Approximate values: calculated results with some random noise added.

Within the approximate r²SCAN+rVV10 with HSE06 band edges approximation, the valence band offset (GaN relative to HfS2) for cubic GaN(110)/trigonal HfS2(0001) takes the value about 0.8 eV.
Property: complex binding energy (neutral defects, positive if bound); system: H_i–Va_O in α-BeO; approximate HSE value: about 2.58 eV.
As for Li_i at the Si0.5Ge0.5/Si(110) heterointerface (1.19×10¹⁴ per cm²) (remark: the alloy is an ordered stand-in), the ΔE_seg (Si0.5Ge0.5 bulk → interface) with approximate HSE comes out at about 0.05 eV.
The (1 0 0) in-plane migration barrier for Ga diffusing interstitially in ZrO2 (P2_1/c, No. 14, monoclinic, q=+3), according to approximate HSE, is about 2.26 eV.
With the approximate r²SCAN+rVV10 with HSE06 band edges functional, the n-type Schottky barrier height for the interface between Au(001) and La2SiO5(100) works out to 3.33 eV.
The approximate HSE value of the complex binding energy (neutral defects, positive if bound) for P_Si–Al_Si in sinoite (Si2N2O) is about 5.87 eV.
Result for Ti-vacancy-assisted migration of Ti-site In in TiC (Fm-3m, No. 225, rock-salt) (remark: The search reached its limit of time before it had tried every likely hop, so a lower path is likelier than usual; The C atoms round a vacancy of Ti can bond to each other in many ways, of which a search meets only some), approximate r²SCAN level, highest saddle-point energy for solute jumps: 5.42 eV.
Using approximate PBE0, we find that the complex binding energy (C_O (q = -1) + Ti_Al (q = +1) -> (C_O–Ti_Al) (q = 0), positive if bound) for C on O's site next to Ti on Al's site in α-Al2O3 (R-3c) is 1.62 eV.
Density functional theory with approximate HSE puts the complex binding energy (p-type limit, EF = Ev, positive if bound) for Va_Sn–Va_O in rutile SnO2 (P4_2/mnm, No. 136) (remark: v_O–v_Sn(+2) can rearrange into a lower defect; the host may rearrange around v_O–v_Sn(+2); a lower state of v_O–v_Sn(+2) may be missing; v_O–v_Sn can rearrange into a lower defect; v_Sn(0) can rearrange into a lower defect; the host may rearrange around v_Sn(0); v_Sn can rearrange into a lower defect) at about 2.45 eV.
Entry for the Si0.5Ge0.5/Si(110) heterojunction with Te on an interfacial Ge or Si site (0.6×10¹⁴ per cm²) (remark: the alloy is an ordered stand-in): approximate r²SCAN ΔE_seg (Si0.5Ge0.5 bulk → interface) = about -0.01 eV.
Method: approximate r²SCAN; property: E_rel (substitutional, Si atomic layer 3, main interface site = 0); structure: the Si0.5Ge0.5/Si(110) heterojunction with Mg on an interfacial Ge or Si site (1.19×10¹⁴ per cm²) (remark: another sort of site lies lower; the alloy is an ordered stand-in); value: 0.4 eV.
When Ge/Si0.15625Ge0.84375 on Ge(001) is treated with approximate HSE06 with spin–orbit coupling, the conduction band offset (Si0.15625Ge0.84375 relative to Ge) is about 0.10 eV.
At the approximate HSE level, the trap level Et − Ev (2+/0) for Va_Se in cubic ZnSe is 1.64 eV.
The ΔE_seg (bulk Ge → interface) for Ge on (001)-oriented Si0.25Ge0.75 with Te occupying Ge or Si lattice sites at the interface (1.59×10¹⁴ per cm²) (remark: the alloy is an ordered stand-in), according to approximate HSE, is 0.0 eV.
Turning to crystalline Pt3W on top of Al2O3, with 7 interfacial O atoms per nm² (remark: a learned potential made the glass), the approximate r²SCAN work per unit area to separate the interface without relaxation amounts to 2.3 J m⁻².
Approximate r²SCAN with HSE06 band edges | ScCo on Si(001) (remark: this method failed its lab check) | n-type Schottky barrier height | about 0.15 eV
In approximate HSE, the three-dimensional migration energy associated with Al diffusing interstitially in CdTe (F-43m, No. 216, zinc-blende, q=+1) is about 1.25 eV.
